{"compound": "monoclinic Sr5(AsO4)3Cl", "space_group": "Cm", "method": "ML-r²SCAN", "single-crystal elastic constant C44 [GPa]": 33.0}